# A fitted model's guesses for real and hypothetical materials (not simulated directly)

Within ML-HSE06 hybrid DFT, the (110) surface of Ba2SrMoO6 (Fm-3m) (from the bulk band edges) is found to have an E_vac − E_VBM of 6.0 eV.

The (101) facet of rubidium hafnium oxide Rb4HfO4 (P-1, no. 2) (from the bulk band edges) was studied in ML-r2SCAN meta-GGA, where its E_vac − E_VBM equals 3.1 eV.

Within ML-r2SCAN meta-GGA, a La2SiO4(011) slab (Cmcm, no. 63) (from the bulk band edges) is found to have an E_vac − E_VBM of 3.1 eV.

an Os3Sb2S4(21-1) slab (P21/c, no. 14) (from the bulk band edges) was studied in ML-HSE06 hybrid DFT, where its E_vac − E_VBM equals 5.1 eV.

The (100) surface of KPCl6 (Fd-3m) (from the bulk band edges) was studied in ML-HSE06 hybrid DFT, where its E_vac − E_VBM equals 7.4 eV.

The (10-1) facet of tin sulfide SnS2 (P21/c, no. 14) (from the bulk band edges) was studied in ML-HSE06 hybrid DFT, where its E_vac − E_VBM equals 7.2 eV.

an AgSbS2(111) slab (P21/c, no. 14) (from the bulk band edges) was studied in ML-HSE06 hybrid DFT, where its E_vac − E_VBM equals 5.7 eV.

Within ML-r2SCAN meta-GGA, the (010) facet of silver gadolinium fluoride AgGdF4 (P2/c, no. 13) (from the bulk band edges) is found to have an E_vac − E_VBM of 6.5 eV.

Within ML-HSE06 hybrid DFT, the (010) facet of magnesium zinc telluride MgZnTe2 (Cm, no. 8) (from the bulk band edges) is found to have an E_vac − E_VBM of 6.0 eV.

The (001) surface of Ba2LaTa3O11 (Immm) (from the bulk band edges) was studied in ML-r2SCAN meta-GGA, where its E_vac − E_VBM equals 5.9 eV.

a sillenite-type Bi12SiO20(100) slab (from the bulk band edges) was studied in ML-HSE06 hybrid DFT, where its E_vac − E_VBM equals 5.9 eV.

Within ML-r2SCAN meta-GGA, the (121) facet of magnesium beryllium oxide MgBe2O3 (Imm2, no. 44) (from the bulk band edges) is found to have an E_vac − E_VBM of 6.4 eV.

Within ML-r2SCAN meta-GGA, a CsAgC3BrF9(100) slab (P213, no. 198) (from the bulk band edges) is found to have an E_vac − E_VBM of 6.9 eV.

Within ML-r2SCAN meta-GGA, the (100) facet of strontium chromium tungsten oxide Sr2CrWO8 (I-4, no. 82) (from the bulk band edges) is found to have an E_vac − E_VBM of 7.4 eV.

Within ML-HSE06 hybrid DFT, a BaCdPF(0001) slab (P63mc, no. 186) (from the bulk band edges) is found to have an E_vac − E_VBM of 3.6 eV.

a CuH35C29N5O9(10-10) slab (P63/m, no. 176) (from the bulk band edges) was studied in ML-HSE06 hybrid DFT, where its E_vac − E_VBM equals 6.0 eV.